Estimates from a network trained on simulations.

Al<sub>3</sub>AsSe<sub>2</sub>S [P-1, triclinic] was studied in ML-r2SCAN+rVV10, where its estimated band gap equals 2.1 eV.
Within ML-DFT-r2SCAN, TiPtCu [P4/nmm] is found to have a plasma frequency of 4.0 eV.
a ScAlO<sub>3</sub>(10-10) slab [P6<sub>1</sub>, hexagonal] was studied in ML-DFT-r2SCAN, where its surface energy equals 1.5 J/m².
Within ML-DFT-r2SCAN, a Ta<sub>2</sub>Ir<sub>4</sub>Pd<sub>9</sub>Pt(301) slab [I4/mmm, tetragonal] is found to have a surface energy of 2.0 J/m².
Bi vacancy in Ca2Bi2O5 [P21/m] was studied in ML-DFT-HSE06 (remark: further charges may be stable), where its transition level above valence band (+1/0) equals 1.1 eV.
Within ML-r2SCAN+rVV10, amorphous Ta11Ag1As88 (remark: a learned potential made the glass) is found to have a density of 5.8 g/cm³.
C13H18N2O3Ta [P-1] was studied in ML-DFT-HSE06, where its estimated band gap equals 3.3 eV.
Within ML-r2SCAN+rVV10 with HSE06 band edges, hexagonal Cd(0001) on top of trigonal BaSb<sub>2</sub>O<sub>6</sub>(10-11) (remark: this method failed a lab check) is found to have an electron barrier of 1.0 eV.
Y<sub>5</sub>BTe<sub>4</sub> [I4, tetragonal] was studied in ML-r2SCAN+rVV10, where its estimated band gap equals 0.0 eV.
Within ML-r2SCAN+rVV10, Ru(0001) bonded to BaF<sub>2</sub>(111) (fluorite type) (remark: this method failed a lab check) is found to have a work of separation of 0.6 J/m².
Within ML-DFT-r2SCAN, glassy 43.9Al<sub>2</sub>O<sub>3</sub>-41.7TiO<sub>2</sub>-14.4SiO<sub>2</sub> (mol%) (remark: a learned potential made the glass) is found to have an estimated gap with tail states of 3.1 eV.
Within ML-DFT-r2SCAN, a film of crystalline TiSi on amorphous HfO<sub>2</sub> (remark: a learned potential made the glass) is found to have a unrelaxed work of separation of 2.3 J/m².